Properties predicted by machine learning (not calculations)

When CaYGaGe (Amm2) is calculated with ML-DFT-r2SCAN, the rigidity modulus is 45.6 GPa.

When BeHg4Se5 (No. 156) is calculated with ML-r²SCAN+rVV10, the rigidity modulus is 15.6 GPa.

We ran ML-r²SCAN+U on InLaMoO5 (No. 166) and found that its rigidity modulus is 33.6 GPa.

We ran ML-DFT-r2SCAN on NiPtZnZr (No. 119) and found that its rigidity modulus is 45.2 GPa.

We ran ML-r²SCAN+rVV10 on AgInSe3Sr (No. 11) and found that its rigidity modulus is 21.9 GPa.

When Mn12NPt4 (No. 10) is calculated with ML-DFT-r2SCAN, the rigidity modulus is 69 GPa.

We ran ML-r²SCAN+U on Ga2MnO8Te (No. 65) and found that its rigidity modulus is 111 GPa.

When AlFe6Nb4Si (No. 164) is calculated with ML-DFT-r2SCAN, the rigidity modulus is 102 GPa.

When Ga6Ni27PdTa6 (No. 136) is calculated with ML-DFT-r2SCAN, the rigidity modulus is 100 GPa.

We ran ML-r²SCAN+rVV10 on O4Zn2Zr (No. 91) and found that its rigidity modulus is 56 GPa.

We ran ML-DFT-r2SCAN on Nb4Sn (No. 12) and found that its rigidity modulus is 51 GPa.

When Ca3La (P4/nmm) is calculated with ML-DFT-r2SCAN, the rigidity modulus is 11.1 GPa.

We ran ML-DFT-r2SCAN on La3In5O12 (Ia-3d) and found that its rigidity modulus is 53 GPa.

When As2Ba2CaO6 (No. 12) is calculated with ML-DFT-r2SCAN, the rigidity modulus is 30.4 GPa.

We ran ML-DFT-r2SCAN on Hf3N4Na (No. 221) and found that its rigidity modulus is 184 GPa.

When Fe3Co3Ni2Sb8 (P-3m1) is calculated with ML-DFT-r2SCAN, the rigidity modulus is 60 GPa.